Surrogate-model predictions

monoclinic HfO2, Te_O-Ti_Hf complex by ML-estimated HSE06 -> binding energy (positive if they attract) (Te_O(+6) + Ti_Hf(0) → Te_O–Ti_Hf(+6)) 1.32 eV
4H-SiC (space group P63mc), Al on Si's site next to Ge on C's site by ML-estimated HSE06 (remark: shallow levels aren't counted) -> transition level above valence band (0/-1) 1.31 eV